A fitted model's guesses for possibly hypothetical materials

1. scandium(III) selenide (Sc₂Se₃) (space group C2/m), Ga incorporated on the Sc sublattice (GaSc): ML-r2SCAN with HSE06 band edges (remark: further charges may be stable) ε(+1/0) − E_v 0.01 eV
2. AlN (space group P63mc), Al vacancy: ML-r2SCAN with HSE06 band edges (remark: further charges may be stable) ε(+1/0) − E_v 1.42 eV
3. Li4SrP2 (space group R-3m), C on P's site: ML-HSE06 (remark: further charges may be stable) ε(+1/0) − E_v 0.31 eV
4. Cd2SiS4 (space group Pnma), S vacancy: ML-DD-RSH-CAM (remark: further charges may be stable) ε(+1/0) − E_v 1.81 eV
5. Mg₃HfZr₂N₆ (space group C2/m), Cr incorporated on the N sublattice (CrN): ML-HSE06 (remark: further charges may be stable) ε(+1/0) − E_v 1.62 eV
6. magnesium selenite (MgSeO₃) (space group Pnma), F incorporated on the O sublattice (FO): ML-r2SCAN with HSE06 band edges (remark: further charges may be stable) ε(+1/0) − E_v 2.44 eV
7. KBa₂Ge₃SbSe (space group Fmm2), K antisite on the Ge site (KGe): ML-r2SCAN+rVV10 with HSE06 band edges (remark: further charges may be stable) ε(+1/0) − E_v 0.47 eV
8. AgGa3As2Se2 (space group P-4m2), Si on Ga's site: ML-DD-RSH-CAM (remark: further charges may be stable) ε(+1/0) − E_v 1.19 eV
9. Ag2GaAlSe4 (space group I-4), Ni on Al's site: ML-HSE06 (remark: further charges may be stable) ε(+1/0) − E_v 0.01 eV
10. gallium tantalate (GaTaO₄) (space group P2/c), vanadium incorporated on the Ta sublattice: ML-r2SCAN with HSE06 band edges (remark: further charges may be stable) ε(+1/0) − E_v 1.02 eV
11. bismuth oxysulfide (Bi₂O₂S) (space group P3̄m1), S-site vacancy (VS): ML-DD-RSH-CAM (remark: further charges may be stable) ε(+1/0) − E_v 1.77 eV
12. titanium dioxide (TiO₂) (space group P2₁/c), Cl incorporated on the O sublattice (ClO): ML-DD-RSH-CAM (remark: further charges may be stable) ε(+1/0) − E_v 3.56 eV
13. lithium hexafluorotantalate (LiTaF₆) (space group R3̄), S incorporated on the F sublattice (SF): ML-HSE06 (remark: further charges may be stable) ε(+1/0) − E_v 4.17 eV
14. strontium hexafluorotitanate (SrTiF₆) (space group R3̄), Li incorporated on the Sr sublattice (LiSr): ML-DD-RSH-CAM (remark: further charges may be stable) ε(+1/0) − E_v 2.90 eV
15. BGa₃N₄ (space group Cm), N interstitial (Nᵢ): ML-HSE06 (remark: further charges may be stable) ε(+1/0) − E_v 1.26 eV
16. Si3Sn3N8 (space group P-1), interstitial N: ML-HSE06 (remark: further charges may be stable) ε(+1/0) − E_v 1.35 eV
17. MgWO4 (space group P2/c), interstitial O: ML-r2SCAN with HSE06 band edges (remark: further charges may be stable) ε(+1/0) − E_v 1.40 eV
18. CaP₂ (space group P2₁/c), O incorporated on the P sublattice (OP): ML-r2SCAN with HSE06 band edges (remark: further charges may be stable) ε(+1/0) − E_v 0.42 eV
19. Cu2V2Te3 (space group P63/mmc), Cu on Te's site: ML-r2SCAN with HSE06 band edges (remark: further charges may be stable) ε(+1/0) − E_v 0.37 eV
20. magnesium selenate (MgSeO₄) (space group I4₁/a), O interstitial (Oᵢ): ML-DD-RSH-CAM (remark: further charges may be stable) ε(+1/0) − E_v 3.17 eV
21. CaMg₂Sb₂ (space group P3̄m1), Mg interstitial (Mgᵢ): ML-r2SCAN+rVV10 with HSE06 band edges (remark: further charges may be stable) ε(+1/0) − E_v 1.22 eV
22. Ga₃AlN₄ (space group Pm), P incorporated on the N sublattice (PN): ML-r2SCAN with HSE06 band edges (remark: further charges may be stable) ε(+1/0) − E_v 0.62 eV
23. Y2MgSe4 (space group Fd-3m), Al on Mg's site: ML-HSE06 (remark: further charges may be stable) ε(+1/0) − E_v 2.17 eV
24. palladium sulfide (PdS) (space group P4₂/m), Br incorporated on the S sublattice (BrS): ML-DD-RSH-CAM (remark: further charges may be stable) ε(+1/0) − E_v 0.75 eV
25. C₁₂H₈FeN₄S₂ (space group C2/c), N-site vacancy (VN): ML-DD-RSH-CAM (remark: further charges may be stable) ε(+1/0) − E_v 0.83 eV
26. potassium hexaiodotellurate (K₂TeI₆) (space group P2₁/c), Ca incorporated on the K sublattice (CaK): ML-r2SCAN+rVV10 with HSE06 band edges (remark: further charges may be stable) ε(+1/0) − E_v 1.48 eV
27. AgNb3O8 (space group Ibam), Mn on Nb's site: ML-DD-RSH-CAM (remark: further charges may be stable) ε(+1/0) − E_v 0.07 eV
28. MgCd₂S₃ (space group Imm2), Cu incorporated on the Mg sublattice (CuMg): ML-r2SCAN with HSE06 band edges (remark: further charges may be stable) ε(+1/0) − E_v 0.39 eV
29. Li2Mg5N4 (space group I-42m), Mg on Li's site: ML-r2SCAN with HSE06 band edges (remark: further charges may be stable) ε(+1/0) − E_v 2.88 eV
30. BaZrN2 (space group P4/nmm), Zr vacancy: ML-HSE06 (remark: further charges may be stable) ε(+1/0) − E_v 1.01 eV
31. magnesium germanium nitride (MgGeN₂) (space group Pna2₁), Fe incorporated on the Mg sublattice (FeMg): ML-r2SCAN with HSE06 band edges (remark: further charges may be stable) ε(+1/0) − E_v 2.17 eV
32. Sr₃Zr₈Hg₄O₂₃ (space group C2/m), Zr interstitial (Zrᵢ): ML-r2SCAN with HSE06 band edges (remark: further charges may be stable) ε(+1/0) − E_v 3.11 eV